ML-r2SCAN meta-GGA gives glassy IGTO (Ga:In:Sn = 45:40:15) (remark: a learned potential made the glass) an ε(0) of 14.
an ML model of a dielectric-dependent hybrid + SOC gives Pb0.5Ba0.5TiO3/Pb0.5Ba0.5SnO3, (001) orientation, at the in-plane lattice constant of YScO3 (remark: this method failed a lab check) a CBO (Ba0.5Pb0.5SnO3 − Ba0.5Pb0.5TiO3) of -0.2 eV.
ML-r2SCAN+rVV10 gives tetragonal BaHfN2(001) on top of cubic PbS(110), lattice match 2 (remark: this method failed a lab check) a work of separation of 0.7 J/m2.
ML-HSE06 hybrid DFT gives Ga1 Hf1 Pd4 (P63/mmc, no. 194) a predicted band gap of 0.0 eV.